Sr₉Zn₇Mo₈O₄₂ (R3̄c) by ML-r²SCAN+U and HSE06 → ν of the strongest IR band 638 cm^-1
ZrLa₂O₆ (Fddd) by ML-DFT (r2SCAN) → ν of the strongest IR band 273 cm^-1
MgGaAlS₄ (I4̄) by ML-DFT (r2SCAN) → ν of the strongest IR band 403 cm^-1
La₃Al₅O₁₂ (Ia3̄d) by ML-DFT (r2SCAN) → ν of the strongest IR band 471 cm^-1